compound, space group, method, shear modulus [GPa]
rhombohedral Y2Sb2Te3Se3, R3m, ML-r2SCAN+D4, 18.2
orthorhombic AgSc, Cmcm, ML-r2SCAN, 21.5